Formula & Symmetry & Case & Method & Ionization energy [eV] \\
\hline
Cs6Hf2O7 & P21/c & (101) surface & ML-DFT (r2SCAN) & 3.09 \\